ML-DFT (r2SCAN) gives amorphous Si88Al12 oxide (remark: a learned potential made the glass) a static dielectric constant of 4.04.
ML-DFT (r2SCAN) gives 66ZrO2–24SiO2–10SrO glass (mol%) (remark: a learned potential made the glass) a static dielectric constant of 16.3.
ML-DFT (r2SCAN) gives Si0.78Mg0.22O1.384N0.264 glass (remark: a learned potential made the glass) a static dielectric constant of 5.91.
ML-DFT (r2SCAN) predicts that 83.7SiO2–14.3MgO–2P2O5 glass (mol%) (remark: a learned potential made the glass) has a static dielectric constant of 4.48.
ML-DFT (r2SCAN) gives 45Nb2O5–30Ta2O5–25La2O3 glass (mol%) (remark: a learned potential made the glass) a static dielectric constant of 21.1.
ML-DFT (r2SCAN) gives amorphous Te63Co37 oxide (remark: a learned potential made the glass) a static dielectric constant of 18.2.
ML-DFT (r2SCAN) predicts that 54.5SiO2–21.2Nb2O5–24.2TiO2 glass (mol%) (remark: a learned potential made the glass) has a static dielectric constant of 10.6.
ML-DFT (r2SCAN) gives 61La2O3–20Ga2O3–19Nb2O5 glass (mol%) (remark: a learned potential made the glass) a static dielectric constant of 22.4.
ML-DFT (r2SCAN) predicts that amorphous Zr52Ti32Mg16 oxide (remark: a learned potential made the glass) has a static dielectric constant of 23.4.
ML-DFT (r2SCAN) predicts that Ge46Te49S5 glass (remark: a learned potential made the glass) has a static dielectric constant of 30.6.
ML-DFT (r2SCAN) gives 52.8B2O3–37.4SiO2–9.8Y2O3 glass (mol%) (remark: a learned potential made the glass) a static dielectric constant of 5.24.
ML-DFT (r2SCAN) predicts that amorphous Pt55Ti45 oxide (remark: a learned potential made the glass) has a static dielectric constant of 20.3.